| Crystal | Space group | Theory | Result |
|---|---|---|---|
| H6 N8 Pt1 S5 | #11 | ML-r2SCAN+rVV10 | predicted logarithmic volume derivative of the minimum direct bandgap 0.6 eV |
| Bi6 V11 Zn5 | #156 | ML-r2SCAN meta-GGA | visible light transmission (VLT) through a 10 nm film 19 % |
| (100) Cu1 O1 S2 Sb1 Sr1 surface | #11 | ML-r2SCAN meta-GGA | energy of occupied surface states above the valence band maximum 0.27 eV |
| La2ZnB2 | Cmmm | ML-r2SCAN meta-GGA | 633 nm reflectance 53 % |
| Ge2 In9 La1 Mg21 Ni5 | #71 | ML-r2SCAN meta-GGA | imaginary part of the interband dielectric function at 2 eV 27 |
| AuB2O4 | I-42d | ML-r2SCAN and HSE06 | maximum shear piezoelectric coefficient d 1.2 pC/N |
| Co1 Mn1 Ti2 | #164 | ML-r2SCAN meta-GGA | elastic modulus (E) 224 GPa |
| Ba5V3O12Br | P63/m | ML-r2SCAN meta-GGA | electron effective mass in the ab plane 20 m_e |